According to ML-r²SCAN+rVV10, the (010) surface plane of Hf$_{2}$O$_{7}$Sr$_{3}$ in Ccce has an ionisation energy of 4.32 eV.